Neural-network predictions for possibly hypothetical materials:

Q: What does ML-r²SCAN+rVV10 with HSE06 band edges give for rhombohedral Al₂O₃(0001) covered by Ruddlesden-Popper Ba₂ZrS₄(001)?
A: The hole barrier from Ba₂ZrS₄ into Al₂O₃ is 2.1 eV.

Q: What does ML-r²SCAN+rVV10 give for a film of tetragonal InGaAs₂(112) [zincblende (110)] on tetragonal Cu₂HgSiTe₄(001) (remark: this method failed a lab check)?
A: The W_sep is 0.5 J m-2.

Q: What does ML-r²SCAN+rVV10 give for a film of cubic CuCl(110) on tetragonal SrWO₄(001) (remark: this method failed a lab check)?
A: The W_sep is 0.5 J m-2.

Task: estimate the ML-HSE06 result for a-Ta–Al–Sc–O–N (19.8 at.% Ta, 11.5 at.% Al, 3.5 at.% Sc, 52.2 at.% O and 13.1 at.% N) (remark: a learned potential made the glass).
Answer: predicted band gap including tail states 3.8 eV

Q: What does ML-r2SCAN give for a neutral V_O center in BiOS (P1, No. 1) (under oxygen-rich conditions)?
A: The formation energy is 3.0 eV.

Task: estimate the ML-r2SCAN result for amorphous Hf54Fe36Al10 oxide (remark: a learned potential made the glass).
Answer: ε(0) 17

Q: What does ML-r2SCAN give for the Mg–Zn antisite pair in ordered Mg₀.₅Zn₀.₅SiAs₂ (I-4, No. 82) (charge: 0)?
A: The energy cost of swapping two nearby atoms is 0.0 eV.

Q: What does ML-HSE06 give for a (221) slab of K₃Ra₂SiAgHgSb₆ (P4/nbm, No. 125) (from the bulk band edges)?
A: The E_vac − E_VBM is 3.6 eV.

Q: What does ML-r2SCAN give for a (116) slab of La-Ti-Ir-Al compound LaTiIr₂Al (I-4m2, No. 119)?
A: The γ_surf is 1.5 J m-2.

Task: estimate the ML-r²SCAN+rVV10 with HSE06 band edges result for monoclinic As₂S₃(010) covered by tetragonal Ba₂HfS₄(110).
Answer: hole barrier from Ba₂HfS₄ into As₂S₃ 0.1 eV

Q: What does ML-r²SCAN with HSE06 band edges give for a V_Se center in scandium(III) selenide (Sc₂Se₃) (P-1, No. 2) (remark: further charges may be stable)?
A: The charge-state transition level (+/0) referenced to the VBM is 1.6 eV.

Task: estimate the ML-r²SCAN with HSE06 band edges result for Fe on Sc's site in AgScO2 (R-3m) (remark: further charges may be stable).
Answer: charge-state transition level (+/0) referenced to the VBM 0.6 eV

Q: What does ML-r2SCAN give for the (102) surface of B2AsP (I-42d) (from the bulk band edges)?
A: The E_vac − E_VBM is 5.3 eV.

Task: estimate the ML-r2SCAN result for calcium lanthanum tantalum oxide (Ca₂LaTaO₆) (P2₁/m, No. 11).
Answer: low-frequency dielectric constant 38

Task: estimate the ML-r2SCAN result for a neutral Vac_O center in V₂Cu₄PoO₁₁ (Pnma, No. 62) (under oxygen-rich conditions).
Answer: formation energy 2.4 eV

Task: estimate the ML-r2SCAN result for indium tantalum fluoride (InTaF₃) (Cmm2, No. 35).
Answer: formation energy per atom -2.4 eV atom⁻¹